| Formula | Symmetry | Theory | Hole polaron mass [m_e] |
|---|---|---|---|
| orthorhombic Ge3O5S | Cmc2_1 | ML-r²SCAN+rVV10 and r²SCAN | 10.9 |
| tetragonal lithium cadmium tin selenide (Li2CdSnSe4) | P-4 | ML-r2SCAN meta-GGA | 0.96 |
| orthorhombic zinc magnesium sulfide (ZnMg2S3) | Fdd2 | ML-r2SCAN meta-GGA | 2.01 |
| orthorhombic potassium holmium silver selenide (KHo2AgSe4) | Cmcm | ML-r²SCAN+rVV10 and r²SCAN | 0.80 |